cubic YNiBi (100)/tetragonal palladium sulfide (001) stack; ML-r2SCAN+rVV10 with HSE06 band edges; valence band offset ΔEv (positive if lower in PdS) 1.10 eV
cubic magnesium sulfide (100)/MoSi2-type OsAl2 (101) stack; ML-r2SCAN+rVV10 with HSE06 band edges; valence band offset ΔEv (positive if lower in OsAl2) -2.66 eV
anti-Ruddlesden-Popper Ca4P2O (001)/tetragonal Na2HgO2 (110) stack; ML-r2SCAN+rVV10 with HSE06 band edges; valence band offset ΔEv (positive if lower in Na2HgO2) 2.39 eV
rhombohedral indium monoselenide (0001)/zircon-type yttrium orthovanadate (100) stack; ML-r2SCAN+rVV10 with HSE06 band edges; valence band offset ΔEv (positive if lower in YVO4) 2.96 eV
tetragonal Si3Ge (112) [diamond structure (110)]/cubic lithium bromide (110) stack, fit 2; ML-r2SCAN+rVV10 with HSE06 band edges; valence band offset ΔEv (positive if lower in LiBr) 3.15 eV
tetragonal BaCu2O2 (101)/hexagonal calcium monophosphide (10-10) stack; ML-r2SCAN+rVV10 with HSE06 band edges; valence band offset ΔEv (positive if lower in CaP) -1.90 eV
Pnnm Bi2O2S(021) on C2/c ZrMo2O8(001); ML-r2SCAN+rVV10 with HSE06 band edges; valence band offset ΔEv (positive if lower in ZrMo2O8) 2.75 eV
hexagonal sodium antimonide (10-11)/trigonal aluminum phosphate (10-10) stack, fit 2; ML-r2SCAN+rVV10 with HSE06 band edges; valence band offset ΔEv (positive if lower in AlPO4) 6.40 eV
R-3c Fe2O3(01-12) on P63/mmc WSe2(0001); ML-r2SCAN+rVV10 with HSE06 band edges; valence band offset ΔEv (positive if lower in WSe2) -1.50 eV
hexagonal boron nitride (0001)/tetragonal zirconia (001) stack; ML-r2SCAN+rVV10 with HSE06 band edges; valence band offset ΔEv (positive if lower in ZrO2) 2.38 eV
orthorhombic barium titanate (100)/orthorhombic barium germanate (001) stack; ML-r2SCAN+rVV10 with HSE06 band edges; valence band offset ΔEv (positive if lower in BaGeO3) 0.78 eV
perovskite gadolinium scandate (110)/cubic lead titanate (100) stack; ML-r2SCAN+rVV10 with HSE06 band edges (remark: 4f levels left out); valence band offset ΔEv (positive if lower in PbTiO3) -0.76 eV